crystal  symmetry  method  Abbe number
GaZn2LiO4  P4/mmm  ML-r2SCAN shifted to the HSE06 gap  30.2